Estimated by a model fitted to DFT

At the ML-r2SCAN+rVV10 level, the rhombohedral Pt3Te4(0001)/monoclinic MnPS3(001) interface (remark: this method failed a lab check: work of separation) shows an ideal work of separation of 0.3 J/m^2. At the ML-r2SCAN+rVV10 level, the α-Co2Si(001)/orthorhombic V6Si5(010) interface shows an ideal work of separation of 4.9 J/m^2. According to ML-r2SCAN+rVV10, the tetragonal Pd4S(110)/tetragonal ZrH2(101) interface has an ideal work of separation of 3.2 J/m^2. According to ML-r2SCAN+rVV10, Im-3m Li(110) on I-42d ZnCN2(110) (remark: this method failed a lab check: work of separation) has an ideal work of separation of 1.2 J/m^2. According to ML-r2SCAN+rVV10, Cmcm FeAl6(100) on P4/mmm TaRu(101) has an ideal work of separation of 3.7 J/m^2. At the ML-r2SCAN+rVV10 level, the cubic NdSe(100)/Cu3Au-type HfIr3(100) interface shows an ideal work of separation of 3.1 J/m^2. At the ML-r2SCAN+rVV10 level, the hexagonal Ti2InN(0001)/PbFCl-type LaSF(001) interface (remark: this method failed a lab check: work of separation) shows an ideal work of separation of 2.3 J/m^2. At the ML-r2SCAN+rVV10 level, the cotunnite-type BaH2(001)/tetragonal AgGaSe2(101) interface shows an ideal work of separation of 0.7 J/m^2. According to ML-r2SCAN+rVV10, the rhombohedral PdCoO2(0001)/D03 LaMg3(110) interface has an ideal work of separation of 5 J/m^2. At the ML-r2SCAN+rVV10 level, the cubic RhSi(110)/tetragonal CoGa3(100) interface shows an ideal work of separation of 2.4 J/m^2. At the ML-r2SCAN+rVV10 level, the face-centered cubic Au(110)/orthorhombic CsPbBr3(010) interface (remark: this method failed a lab check: work of separation) shows an ideal work of separation of 0.7 J/m^2. According to ML-r2SCAN+rVV10, the hexagonal Zr5Si3(10-10)/body-centered cubic Nb(110) interface has an ideal work of separation of 4.5 J/m^2.